Approximate values: calculated results with some random noise added.

In the approximate r²SCAN+rVV10 description of F-43m GaP(100) on I41/a SrMoO4(001), the ideal work of separation is 0.54 J/m^2.
As for ZrO₂ covered by AgAl (remark: a learned potential made the glass), the unrelaxed W_sep with approximate r2SCAN meta-GGA comes out at 1.76 J/m^2.
In the case of the Si₀.₅Ge₀.₅/Si(110) heterostructure with an interfacial Ge or Si atom replaced by C (1.19×10¹⁴/cm²) (remark: the alloy is an ordered stand-in), the segregation energy from bulk Si from approximate HSE06 hybrid DFT is -0.09 eV.
Q: What is the approximate HSE06 hybrid DFT shift in band alignment of Al₀.₂₅Ga₀.₇₅As with respect to GaAs for interfacial B occupying Al or Ga lattice sites in the Al₀.₂₅Ga₀.₇₅As/GaAs(001) heterostructure (1.56×10¹⁴/cm²)? A: about 0.00 eV.
For a system consisting of the Hᵢ-Y(Hf) associate in zircon-type hafnium silicate, the approximate r2SCAN meta-GGA charge-state transition level (-2/0) referenced to the VBM is about 4.44 eV.
For the W(Hf)-Ga(Hf) associate in ordered Hf₀.₅Zr₀.₅O₂ (Pc, ordered alloy phase) (remark: a level of Ga_Hf–W_Hf may be missing), the approximate PBE0 charge-state transition level (-2/-1) referenced to the VBM is 5.21 eV.
Going by approximate HSE06 + spin-orbit coupling, the ΔE_seg (bulk reference) for the Si-site selenium dopant surrounded by 7 Ti and 1 Ge within amorphous Ti₀.₅₀(Si,Ge)0.50 in contact with Si₀.₅Ge₀.₅ (site 5, sample 21) should be -2.32 eV.
Approximate r²SCAN+rVV10 with HSE06 band edges E_c − E_F at the interface for Ni(111) on MgWO4(−111) (wolframite structure): about 1.27 eV.
Next is vacancy-assisted diffusion of substitutional vanadium on aluminum sites in fcc aluminum, where approximate r2SCAN meta-GGA puts the dopant–vacancy binding energy (positive for a bound pair) at about 0.09 eV.
For vacancy-assisted diffusion of substitutional copper on silver sites in fcc silver, approximate r2SCAN meta-GGA gives the monovacancy formation energy as about 0.63 eV.
For BiPO₄(0001) on top of Ge₂As₂Te₅(0001), approximate r²SCAN+rVV10 with HSE06 band edges gives the ΔE_v (BiPO₄ relative to Ge₂As₂Te₅) as -2.71 eV.
Note on Al for Si in the film (site 11, with 7 Ti and 3 Si as neighbours) at a contact of amorphous Ti0.50(Si,Ge)0.50 on Si0.5Ge0.5, wide sample 3: ΔSBH for electrons with approximate HSE06 (Ansatz, unrelaxed) is about 0.02 eV.
The approximate r2SCAN meta-GGA prediction for the E_mig along [0 0 1] of P migration by the interstitial mechanism in HfSiO4 (I41/amd, zircon-type, charge +5) (remark: r2SCAN's barrier changed by -0.31 eV from the smaller supercell to the larger, so it may not be converged in the cell's size; In r2SCAN a form with the displaced host atom further from the guest, or the host further rearranged, lies up to 0.6 eV below the lowest compact form) is about 1.5 eV.
